Surrogate-model predictions for real and hypothetical materials (not simulated directly):

We ran ML-r2SCAN+rVV10 on amorphous In70Ca12Te13Se5 (at.%) (remark: a learned potential made the glass) and found that its elastic modulus (E) is 37.1 GPa.
We ran ML-r2SCAN+rVV10 on amorphous Ge11Se27S62 (at.%) (remark: a learned potential made the glass) and found that its elastic modulus (E) is 10.8 GPa.
We ran ML-r2SCAN+rVV10 on amorphous (SnO2)0.49(ZnO)0.26(HfO2)0.25 (remark: a learned potential made the glass) and found that its elastic modulus (E) is 126 GPa.
We ran ML-r2SCAN+rVV10 on amorphous Ti67Si26Nb7 oxide (remark: a learned potential made the glass) and found that its elastic modulus (E) is 93 GPa.
We ran ML-r2SCAN+rVV10 on amorphous (WO3)0.85(ZnO)0.15 (remark: a learned potential made the glass) and found that its elastic modulus (E) is 38.7 GPa.
We ran ML-r2SCAN+rVV10 on amorphous Al45Si29Sr26 oxide (remark: a learned potential made the glass) and found that its elastic modulus (E) is 79 GPa.
We ran ML-r2SCAN+rVV10 on amorphous (MgO)0.45(ZnO)0.28(HfO2)0.27 (remark: a learned potential made the glass) and found that its elastic modulus (E) is 122 GPa.
When amorphous Ta58Nb29La13 oxide is calculated with ML-r2SCAN+rVV10 (remark: a learned potential made the glass), the elastic modulus (E) is 80 GPa.
We ran ML-r2SCAN on amorphous Co63Zr13B24 (at.%) (remark: a learned potential made the glass; the modulus is about 15% above a fully relaxed glass's) and found that its elastic modulus (E) is 175 GPa.
When amorphous (Ta2O5)0.439(GeO2)0.331(HfO2)0.115(ZrO2)0.115 is calculated with ML-r2SCAN+rVV10 (remark: a learned potential made the glass), the elastic modulus (E) is 89 GPa.
We ran ML-r2SCAN on amorphous Fe59Ni33Zr8 (remark: a learned potential made the glass; the modulus is about 15% above a fully relaxed glass's) and found that its elastic modulus (E) is 134 GPa.
We ran ML-r2SCAN+rVV10 on amorphous Hf0.85Sn0.15O1.58N0.28 (remark: a learned potential made the glass) and found that its elastic modulus (E) is 150 GPa.
When amorphous Hf96Zr4 oxide is calculated with ML-r2SCAN+rVV10 (remark: a learned potential made the glass), the elastic modulus (E) is 152 GPa.
When amorphous (SiO2)0.627(GeO2)0.205(Al2O3)0.081(ZrO2)0.086 is calculated with ML-r2SCAN+rVV10 (remark: a learned potential made the glass), the elastic modulus (E) is 66 GPa.
When amorphous Ti62B31W7 is calculated with ML-r2SCAN (remark: a learned potential made the glass; the modulus is about 15% above a fully relaxed glass's), the elastic modulus (E) is 169 GPa.
We ran ML-r2SCAN+rVV10 on amorphous Ge51Se49 (remark: a learned potential made the glass) and found that its elastic modulus (E) is 31.5 GPa.
We ran ML-r2SCAN+rVV10 on amorphous N64H36 (2.654 g/cc) (remark: a learned potential made the glass) and found that its elastic modulus (E) is 324 GPa.
We ran ML-r2SCAN+rVV10 on amorphous C79Si14N7 (3.108 g/cc) (remark: a learned potential made the glass) and found that its elastic modulus (E) is 481 GPa.
When amorphous Ge16Sb60Se24 (at.%) is calculated with ML-r2SCAN+rVV10 (remark: a learned potential made the glass), the elastic modulus (E) is 31.1 GPa.
We ran ML-r2SCAN+rVV10 on amorphous Si0.57Na0.27B0.16O0.68N0.56 (remark: a learned potential made the glass) and found that its elastic modulus (E) is 89 GPa.
When amorphous Ge3Sb20Se77 (at.%) is calculated with ML-r2SCAN+rVV10 (remark: a learned potential made the glass), the elastic modulus (E) is 16.4 GPa.
We ran ML-r2SCAN+rVV10 on amorphous Sn5Sb23Te72 (at.%) (remark: a learned potential made the glass) and found that its elastic modulus (E) is 21.5 GPa.
When amorphous Ca23Ge5Te46Se26 is calculated with ML-r2SCAN+rVV10 (remark: a learned potential made the glass), the elastic modulus (E) is 25.0 GPa.
When amorphous Ni49W28Si6C17 (at.%) is calculated with ML-r2SCAN (remark: a learned potential made the glass; the modulus is about 15% above a fully relaxed glass's), the elastic modulus (E) is 171 GPa.